Estimates, from a fitted model

Columns: ML-estimated Debye temperature [K]; ML-estimated polycrystalline bulk modulus [GPa]; ML-estimated enthalpy of formation from the elements [eV/at.]
In13Sb2P11 275 65 -0.30
sodium cobalt gallium germanide NaCo0.99Ga0.01Ge 281 44.1 -0.19
europium rhodium oxide Eu4Rh2O 185 59 -1.2
CeMg0.021Cd0.679Sb2 206 63 -0.8
Al-V-Cu compound AlVCu2 (Fm-3m) 358 136 -0.11
Ti-Ga-Cd compound Ti2GaCd 342 105 -0.31
TlScIn4 166 56 -0.28
manganese iridium silicide MnIrSi 353 169 -0.58
SmN2 409 147 -1.1
lithium silver iodide Li3Ag2I5 117 17.8 -1.0
tantalum vanadium silicide Ta2V3.51Si0.49 359 201 -0.22
tantalum niobium tin carbide Ta0.06Nb1.94SnC 356 181 -0.51
tantalum rhenium germanide TaReGe 303 248 -0.30
Ga2BeS4 384 62 -1.0
EuPGe3 274 59 -0.55
CeZrTiNbV 199 84 -0.08
cobalt oxide Co2O3 (C2/m) 576 215 -1.3
LiKO 400 40.6 -1.6
gadolinium rhodium carbide Gd2Rh2C3 314 141 -0.48
P4/nmm Pr0.9702Dy0.0098Sb0.81O1.21 263 79 -2.6
Ta4SiO2 353 262 -1.4
Zr2NS 509 185 -1.9
LaIn2Co5 264 103 -0.17
Gd-Y-Mg-Pt compound Gd0.87Y0.13MgPt 212 83 -0.9